According to ML-r²SCAN, intermetallic Au7OsAl8 (space group Pm-3m, No. 221) has a net magnetic moment μ of 0.000 μ_B/atom.